Estimated by a model fitted to DFT

## Pnma TiSi(110) on Fm-3m LiCl(100)
ML-predicted r2SCAN+rVV10 results
remark: this method failed a lab check: work of separation
interfacial work of separation: 0.39 J m-2

## P6222 TaGe2(0001) on P4/mbm Mo3B2(110)
ML-predicted r2SCAN+rVV10 results
interfacial work of separation: 4.21 J m-2

## Cu(110) on MoP(10-11)
ML-predicted r2SCAN+rVV10 results
interfacial work of separation: 3.31 J m-2

## Pnnm NiSb2(010) on Pm-3m Ni3Si(100)
ML-predicted r2SCAN+rVV10 results
interfacial work of separation: 2.68 J m-2

## BaNbO3(100) on La4Ti3O12(0001)
ML-predicted r2SCAN+rVV10 results
remark: this method failed a lab check: work of separation
interfacial work of separation: 1.59 J m-2

## Im-3m Ta(110) on I4/mmm La2O2Te(102)
ML-predicted r2SCAN+rVV10 results
remark: this method failed a lab check: work of separation
interfacial work of separation: 1.19 J m-2

## Fd-3m YPt2(110) on Pnnm NiSb2(010)
ML-predicted r2SCAN+rVV10 results
interfacial work of separation: 2.21 J m-2

## ZrSe3(001) on Bi2Te3(0001)
ML-predicted r2SCAN+rVV10 results
interfacial work of separation: 0.28 J m-2

## MgAu(111) on V2GaC(0001)
ML-predicted r2SCAN+rVV10 results
interfacial work of separation: 3.27 J m-2

## Cmcm LaRh(010) on Pm-3m BaMoO3(100)
ML-predicted r2SCAN+rVV10 results
interfacial work of separation: 3.14 J m-2

## Cu2GeTe3(010) on SrAgP(10-10)
ML-predicted r2SCAN+rVV10 results
remark: this method failed a lab check: work of separation
interfacial work of separation: 0.6 J m-2

## Pd(100) on NdZn(111)
ML-predicted r2SCAN+rVV10 results
interfacial work of separation: 4.08 J m-2